Please note that all values here are machine-learned estimates of the indicated method's results, not actual calculations or measurements. Some random noise has been added.

The table lists the ML-estimated HSE complex binding energy (sum of the two neutral formation energies minus that of the neutral pair) for the first-neighbour pair formed by a vacancy on the S sublattice and substitutional zirconium on the W site in 1L-WS₂ as 1.3 eV.
ML-estimated HSE | one zinc atom in place of a host W atom and carbon on the S sublattice in adjacent positions in the 1L-WS₂ lattice | neutral complex binding energy | about 1.4 eV
For the binding energy (positive if they attract) (between neutral defects) of C on As's site next to Sc on B's site in cubic BAs (F-43m), ML-estimated HSE yields 2.03 eV.
The entry for a Cr–Ga defect pair (Cr_i–Ga_Zn) in zincblende ZnS (F-43m) records the ML-estimated HSE association energy (neutral pair from neutral constituents, energy cost of separating the pair) as 1.0 eV.
For a Ca_Sc-N_O pair in cubic scandium oxide (Ia-3), ML-estimated HSE gives the pairing energy for neutral pair from neutral constituents (positive means attraction) as 0.2 eV.
